Rough figures, taken from calculations and perturbed at random

Task: estimate the approximate HSE06 result for substitutional Mg on the B site and a vacancy left by a missing N atom on neighbouring sites in h-BN.
Answer: energy lowering upon pairing, Mg_B(-1) + v_N(0) → Mg_B–v_N(-1) 3.84 eV

Task: estimate the approximate HSE06 result for C on N's site next to interstitial H in wurtzite GaN.
Answer: binding energy (positive if they attract) (C_N(-1) + H_i(+1) → C_N–H_i(0)) 1.32 eV

Task: estimate the approximate HSE06 result for the 0 state of interstitial He atoms in GeO2 (α-quartz).
Answer: diffusion barrier (along [0 0 1]) 0 eV

Q: What does approximate HSE06 give for Mg on Zr's site next to Y on Zr's site in monoclinic ZrO2 (P21/c) (remark: the host may rearrange around Mg_Zr–Y_Zr(+1))?
A: The E(+1/0) − E_VBM is 0.94 eV.